Approximate values from a learned model (not simulated directly):

Q: What does ML-r2SCAN give for amorphous SiO2/HfO2 with an oxide layer of 50% Sc and 50% Ta (remark: a learned potential made the glass; this method failed a lab check; the HfO2 is largely crystalline)?
A: The threshold shift is -0.094 V.